Machine-learning estimates, not calculations

[ML-estimated HSE06] wurtzite AlN, Ca_Al-P_N complex: binding energy (positive if they attract) (between neutral defects) = 0.69 eV
[surrogate HSE06] cubic ZnSe, Si_Zn-H_i complex: reaction energy gain for Si_Zn(+2) + H_i(+1) → Si_Zn–H_i(+3) = -0.62 eV
[estimated HSE06] beta-Si3N4 in P63/m, single Be atom replacing Si adjacent to Ba occupying one Si site: complex binding energy for total charge +2 = 2.61 eV
[ML-predicted HSE06] 2H-WS2 in P63/mmc, Zr atom occupying a W site beside Be in place of one W atom: pair binding energy at total charge -2 = 0.53 eV
[ML-HSE06] α-Al2O3, complex of Li in place of one Al atom and an extra, interstitial N atom: binding energy (positive if they attract) (between neutral defects) = 4.46 eV
[estimated HSE06] o-HfO2 in Pca21, nickel interstitial beside a copper interstitial: binding energy (positive if they attract) (between neutral defects) = 0.58 eV
[ML-predicted HSE06] h-BN, In_B-P_B pair: reaction energy gain for In_B(-1) + P_B(-1) → In_B–P_B(-2) = 1.24 eV
[ML-predicted HSE06] C in Fd-3m, Te on the C site beside I at a C site: binding energy associated with I_C(+2) + Te_C(+2) → I_C–Te_C(+4) = -3.47 eV
[surrogate HSE06] 4H-SiC, germanium in place of one silicon atom next to zirconium in place of one carbon atom: pair binding energy for a Fermi level at the valence band's top = 0.21 eV
[ML-predicted HSE06] tetragonal SnO, complex of fluorine on the oxygen site and an extra, interstitial cobalt atom: charge-neutral pair binding energy = -0.16 eV
[ML-HSE06] zircon, ZrSiO4, W on Zr's site next to interstitial Fe: energy gain upon W_Zr(+2) + Fe_i(+1) → W_Zr–Fe_i(+3) = -0.51 eV
[surrogate HSE06] 3C-GaP, Cl occupying one P site immediately neighbouring Cu on the Ga sublattice: binding energy (positive if they attract) (Cl_P(+2) + Cu_Ga(-2) → Cl_P–Cu_Ga(0)) = 2.12 eV
[surrogate HSE06] zinc-blende GaAs, complex of a Cl_i interstitial and a Cl_i interstitial: binding energy (positive if they attract) (Cl_i(-1) + Cl_i(-1) → Cl_i–Cl_i(-2)) = 0.24 eV
[ML-estimated HSE06] baddeleyite (ZrO2), molybdenum atom occupying a zirconium site paired with a copper atom at an interstitial site: binding energy (positive if they attract) (Mo_Zr(-1) + Cu_i(+1) → Mo_Zr–Cu_i(0)) = 0.7 eV
[surrogate HSE06] hexagonal La2O3 in P-3m1, Ni_La-H_i pair: binding energy with pair and constituents neutral = 4.6 eV
[estimated HSE06] 2H-WSe2 in P63/mmc, Cl_Se-Na_W complex: fixed-charge binding energy (q = -1) = 1.97 eV
[ML-estimated HSE06] c-Si, Pd_Si-Fe_i complex: binding energy (positive if they attract) (Pd_Si(-1) + Fe_i(0) → Pd_Si–Fe_i(-1)) = 0.88 eV
[estimated HSE06] α-quartz SiO2, single C atom replacing Si next to Te occupying one O site: Fermi-level-dependent binding energy at the conduction band's bottom = 2.62 eV
[ML-predicted HSE06] tetragonal SrTiO3 in I4/mcm, complex of the C_Sr substitutional defect and Mo on the Ti sublattice at nearest-neighbour separation: binding energy with the Fermi level at mid-gap = 0.33 eV
[estimated HSE06] rhombohedral LaAlO3, substitutional Re on the Al sublattice beside an As atom occupying a La site: binding energy, neutral complex from neutral partners = 1.24 eV
[ML-estimated HSE06] wurtzite GaN, Sc on Ga's site next to interstitial O: binding energy of the 0 complex = 0.56 eV
[estimated HSE] InGaZnO4 in P2/m, no. 10, Fe-for-In substitution neighboring the vanadium interstitial, an ordered alloy: association energy (Fe_In⁻¹ + vanadium_i⁺¹ ⇌ (Fe_In–vanadium_i)⁰, energy released on pairing) = 1.22 eV
[ML-predicted HSE06] HfZrO4 in Pc, Hf_Zr-N_O pair, an ordered alloy: binding energy (positive if they attract) (Hf_Zr(0) + N_O(+1) → Hf_Zr–N_O(+1)) = 0.14 eV
[ML-HSE06] zincite (ZnO), Hf on Zn's site next to Si on O's site: binding energy at E_F = the valence band's top = -2.17 eV
[ML-predicted HSE06] bixbyite Y2O3, C replacing an O atom next to substitutional Zr on the Y sublattice: binding energy (positive if they attract) (C_O(+4) + Zr_Y(+1) → C_O–Zr_Y(+5)) = -0.57 eV
[ML-estimated HSE06] bixbyite In2O3 in Ia-3, Na on In's site next to Zn on In's site: binding energy with pair and constituents neutral = 1.36 eV
[ML-estimated HSE06] quartz-type GeO2, nearest-neighbour configuration of Al on the Ge sublattice and substitutional Zn on the Ge site: neutral complex dissociation energy = 1.07 eV
[estimated HSE06] 2H-MoS2, first-neighbour pair formed by the Y-on-Mo substitution and the Hf_Mo substitutional defect: E_B (neutral) = 0.33 eV
[estimated HSE06] β-Ga2O3, F_O-Li_i pair: binding energy (positive if they attract) (Fermi level at the conduction band's bottom) = -0.39 eV
[surrogate HSE06] zinc-blende SiGe in F-43m, Ru-on-Ge substitution paired with the Lu_Ge substitutional defect at nearest-neighbour distance, an ordered alloy: energy gain upon Lu_Ge(-1) + Ru_Ge(+1) → Lu_Ge–Ru_Ge(0) = 0.59 eV
[ML-HSE06] cubic Sc2O3, single I atom replacing O next to substitutional Li on the Sc site: binding energy (positive if they attract) (Fermi level at the conduction band's bottom) = 0.65 eV
[surrogate HSE06] rutile TiO2, substitutional Sn on the Ti sublattice next to a Zn atom occupying a Ti site: binding energy (positive if they attract) (Sn_Ti(0) + Zn_Ti(0) → Sn_Ti–Zn_Ti(0)) = 0.06 eV